A fitted model's guesses (not simulated directly)

ML-r²SCAN+rVV10 predicts that the palladium(111)–Hf-terminated hafnium diboride (0001) (aluminium diboride type) interface (remark: this method failed a lab check) has an angle of contact of 0 degrees.

ML-DFT (r2SCAN) gives orthorhombic intermetallic TiIr2In in Pmma, orthorhombic a bulk modulus of 191 GPa.

ML-r²SCAN+rVV10 predicts that C12H14Cl4N4O2Pt in P-1 has a C66 of 7 GPa.

ML-r²SCAN+U gives tetragonal CsK2GeO4 in I-42m, tetragonal an electron effective mass along the c axis of 6 m_0.

ML-r²SCAN+rVV10 gives rhombohedral gallium palladium selenide Ga4Pd2Se in R-3m, rhombohedral a DOS(EF) of 0.34 per eV per atom.

ML-DFT (r2SCAN) gives monoclinic intermetallic SrLaNi2Bi2 in C2/c, monoclinic a Fermi-level density of states of 0.44 per eV per atom.

ML-DFT (r2SCAN) predicts that monoclinic strontium molybdenum oxide Sr3MoO6 in C2/m, monoclinic has an electron polaron effective mass of 2.4 m_0.

ML-DFT (r2SCAN) predicts that monoclinic Y5Zr2Cr5Te6S6 in Cm, monoclinic has an interband part of Im ε(ω) at a photon energy of 1 eV of 8.

ML-DFT (r2SCAN) gives Bi2MnTiO6 in R3 a net spin moment of 0.00 μ_B/atom.

ML-DFT (r2SCAN) predicts that tetragonal intermetallic Ni2PdCu in P4/mmm, tetragonal has a reflectivity at 633 nm of 69 %.

ML-DFT (r2SCAN) gives tetragonal intermetallic Hf6ZnAl in P4/mmm, tetragonal a formation energy with SOC of -0.2 eV/atom.

ML-DFT (r2SCAN) predicts that rhombohedral scandium ruthenium silicide ScRu4Si3 in R-3m, rhombohedral has an absorption cross section per particle volume (C_abs/V) for a small sphere immersed in water, 700 to 1350 nm of 7.2 μm²/μm³.